Crystal; Theory; Remark; Valence band discontinuity ΔEv (positive if higher in the first layer) [eV]
InSb0.0625As0.9375/InAs0.1875P0.75Sb0.0625 heterojunction on GaSb(001); ML-HSE06 + SOC; this method failed a lab check; 0.15
In0.625Al0.375As0.625Sb0.375/GaSb0.8125As0.1875 heterojunction on MgSe0.1875Te0.8125(110); ML-HSE06 + SOC; this method failed a lab check; -0.38
Cd0.3125Zn0.6875Se/Zn0.8125Cd0.125Mg0.0625Se heterojunction on Zn0.5625Cd0.4375Se0.75Te0.25(001); ML-HSE06 + SOC; this method failed a lab check; 0.00
In0.1875Al0.625Ga0.1875As0.25Sb0.75/InAs heterojunction on InAs(110); ML-HSE06 + SOC; this method failed a lab check; 0.28
AlP0.4375As0.5625/In0.125Al0.875As0.0625P0.9375 heterojunction on InP(001); ML-HSE06 + SOC; this method failed a lab check; 0.09
In0.125Al0.125Ga0.75As0.375P0.625/In0.0625Ga0.9375As0.875P0.125 on Zn0.5Mg0.5S(001); ML-HSE06 + SOC; this method failed a lab check; -0.39
GaAs/In0.25Ga0.75As0.1875P0.8125 on GaP(110); ML-HSE06 + SOC; this method failed a lab check; 0.43
GaSb0.0625As0.9375/Ge heterojunction on GaAs(001); ML-HSE06 + SOC; this method failed a lab check; -0.45
Al0.0625Ga0.9375P0.625Sb0.375/In0.625Al0.375As0.375P0.625 heterojunction on Ge(001); ML-HSE06 + SOC; this method failed a lab check; 0.58
Al0.125In0.875P/Al0.625Ga0.375As0.4375Sb0.5625 heterojunction on InAs0.6875Sb0.3125(001); ML-HSE06 + SOC; this method failed a lab check; -0.42
GaAs/AlAs0.375P0.625 on InP(001); ML-HSE06 + SOC; this method failed a lab check; 0.69
In0.3125Ga0.6875As0.3125Sb0.6875/Hg0.25Cd0.75S0.9375Se0.0625 on InAs(001); ML-HSE06 + SOC; this method failed a lab check; 1.37
InSb0.0625As0.9375/Ga0.25In0.75As heterojunction on In0.4375Al0.5625As(001); ML-HSE06 + SOC; this method failed a lab check; 0.18
Zn0.1875Cd0.8125Se/In0.75Ga0.25P on In0.625Al0.375As(001); ML-HSE06 + SOC; this method failed a lab check; -0.43
In0.1875Ga0.8125P0.1875Sb0.8125/AlSb heterojunction on In0.0625Al0.9375Sb(110); ML-HSE06 + SOC; this method failed a lab check; 0.42
Ga0.8125In0.1875Sb/Ga0.0625Al0.9375Sb heterojunction on AlSb(001); ML-HSE06 + SOC; this method failed a lab check; 0.47